Approximate values: calculated results with some random noise added.

The approximate r2SCAN number for the ΔE_seg (bulk Si → interface) of substitutional N on the Si site at the GaP/Si(001) interface (1.69×10¹⁴ cm⁻²) (remark: another sort of site lies lower) is -0.54 eV.
If you need the impurity energy with respect to the principal interfacial site for Ge-site substitution in the fourth atomic plane of germanium for substitutional S on the Ge site at the GaAs/Ge(110) interface (1.46×10¹⁴ cm⁻²) (remark: another sort of site lies lower), approximate r2SCAN gives 0.60 eV.
Entry for Ge on (110) Si with Se substitution for either Ge or Si at the interface (1.59×10¹⁴ cm⁻²): approximate r2SCAN ΔE_seg (bulk Si → interface) = -0.10 eV.
Our approximate HSE06 estimate of the (3-/4-) charge transition level above the VBM for the magnesium-vacancy pair (Mg_C–V_C) in carbon (Fd-3m) (remark: Mg_C–v_C(-3) may not be converged; Mg_C–v_C(-4) may not be converged) is about 4.87 eV.
The value we adopt for the approximate r2SCAN (1+/0) charge transition level above the VBM of the calcium-manganese pair (Ca_Ga–Mn_Ga) in gallium mononitride is about 0.7 eV.
Q: What is the approximate r²SCAN (VASP, on a learned potential's structure, cutoff ev: 450, mesh ang: 32, semicore: True) segregation energy per point defect for the B-doped Rh Σ5(310) GB (interstitial site 1)? A: about -0.8 eV.
If you need the band offset CBM(Ge) − CBM(Si) for the interface of germanium grown on (001) silicon, approximate r2SCAN gives 0.3 eV.
When Ge on (110) Si with S substitution for either Ge or Si at the interface (1.59×10¹⁴ cm⁻²) is treated with approximate HSE06, the relative energy when substituting for Ge in the bulk-like region of Ge (main interface site = 0) is about 0.01 eV.
Q: What is the approximate r²SCAN (VASP, on a learned potential's structure, cutoff ev: 450, mesh ang: 32, semicore: True) segregation energy per point defect for a Σ11(113) grain boundary in Mo with C in hole 2? A: -1.73 eV.
The approximate r2SCAN number for the vacancy formation energy of vacancy-assisted diffusion of substitutional tungsten on copper sites in copper is 1.2 eV.
